* AlN (101̄0) covered by GdSi: ML-r2SCAN with HSE06 band edges (remark: this method failed a lab check; 4f levels left out) electron Schottky barrier 2.45 eV
* 4H-SiC (0001̄) covered by ScIn₃: ML-r2SCAN with HSE06 band edges (remark: this method failed a lab check) electron Schottky barrier 1.68 eV
* LaZn5 on c-BN(110): ML-r2SCAN with HSE06 band edges (remark: this method failed a lab check) electron Schottky barrier 2.22 eV
* Si (001) covered by Y₂In, with Au segregated at the interface: ML-r2SCAN with HSE06 band edges (remark: this method failed a lab check) electron Schottky barrier 0.13 eV
* ZnTe (001) covered by RhIn: ML-r2SCAN with HSE06 band edges (remark: this method failed a lab check) electron Schottky barrier 1.24 eV
* 6H-SiC (0001̄) covered by YAg: ML-r2SCAN with HSE06 band edges (remark: this method failed a lab check) electron Schottky barrier 1.77 eV
* LaPb3 on O-terminated diamond(001): ML-r2SCAN with HSE06 band edges (remark: this method failed a lab check) electron Schottky barrier 4.10 eV
* WGe2 on Ge(001): ML-r2SCAN with HSE06 band edges (remark: this method failed a lab check) electron Schottky barrier 0.63 eV
* CuS on H-terminated diamond(001): ML-r2SCAN with HSE06 band edges (remark: this method failed a lab check) electron Schottky barrier 4.91 eV
* β-Ga₂O₃ (2̄01) covered by TiRh₃: ML-r2SCAN with HSE06 band edges (remark: this method failed a lab check) electron Schottky barrier 0.09 eV
* diamond (110) covered by MoPt₂Si₃: ML-r2SCAN with HSE06 band edges (remark: this method failed a lab check) electron Schottky barrier 4.43 eV
* H-terminated diamond (111) covered by Ir₂Si: ML-r2SCAN with HSE06 band edges (remark: this method failed a lab check) electron Schottky barrier 4.78 eV
* AlGaN₂ (101̄0) covered by V: ML-r2SCAN with HSE06 band edges (remark: this method failed a lab check) electron Schottky barrier 1.44 eV
* Si (001) covered by BaSi₆, with Zr segregated at the interface: ML-r2SCAN with HSE06 band edges (remark: this method failed a lab check) electron Schottky barrier 0.28 eV
* 4H-SiC (0001̄) covered by Hf₂Ga₃: ML-r2SCAN with HSE06 band edges (remark: this method failed a lab check) electron Schottky barrier 1.34 eV
* 3C-SiC (001) covered by CuS: ML-r2SCAN with HSE06 band edges (remark: this method failed a lab check) electron Schottky barrier 0.15 eV
* GaN (101̄0) covered by Nb₃Rh: ML-r2SCAN with HSE06 band edges (remark: this method failed a lab check) electron Schottky barrier 0.81 eV
* 6H-SiC (0001) covered by Nb₃Ge: ML-r2SCAN with HSE06 band edges (remark: this method failed a lab check) electron Schottky barrier 0.73 eV
* β-Ga₂O₃ (100) covered by Ti₃Ga: ML-r2SCAN with HSE06 band edges (remark: this method failed a lab check) electron Schottky barrier 0.02 eV
* Cd on GaN(10-10): ML-r2SCAN with HSE06 band edges (remark: this method failed a lab check) electron Schottky barrier 1.16 eV
* 4H-SiC (0001) covered by TiB: ML-r2SCAN with HSE06 band edges (remark: this method failed a lab check) electron Schottky barrier 1.00 eV
* BP (001) covered by Hf₂Pd: ML-r2SCAN with HSE06 band edges (remark: this method failed a lab check) electron Schottky barrier 0.82 eV
* diamond (001) covered by Ti₅Ge₃: ML-r2SCAN with HSE06 band edges (remark: this method failed a lab check) electron Schottky barrier 3.84 eV
* Au3In on SiGe(001): ML-r2SCAN with HSE06 band edges (remark: this method failed a lab check) electron Schottky barrier 0.84 eV
* GaAs (001) covered by YAu: ML-r2SCAN with HSE06 band edges (remark: this method failed a lab check) electron Schottky barrier 0.24 eV
* C49-TiSi2 on β-Ga2O3(-201): ML-r2SCAN with HSE06 band edges (remark: this method failed a lab check) electron Schottky barrier -0.14 eV
* CdZnTe₂ (001) covered by Sc₅Si₃: ML-r2SCAN with HSE06 band edges (remark: this method failed a lab check) electron Schottky barrier 0.51 eV
* Ni on 4H-SiC(000-1): ML-r2SCAN with HSE06 band edges (remark: this method failed a lab check) electron Schottky barrier 1.30 eV
* Pd5B2 on AlGaSb2(110): ML-r2SCAN with HSE06 band edges (remark: this method failed a lab check) electron Schottky barrier 0.47 eV
* 6H-SiC (0001̄) covered by Zr₃In: ML-r2SCAN with HSE06 band edges (remark: this method failed a lab check) electron Schottky barrier 0.72 eV
* Ge (111) covered by Pd₂B: ML-r2SCAN with HSE06 band edges (remark: this method failed a lab check) electron Schottky barrier 0.64 eV
* α-Ga₂O₃ (0001) covered by Nb₃Sn: ML-r2SCAN with HSE06 band edges (remark: this method failed a lab check) electron Schottky barrier 0.68 eV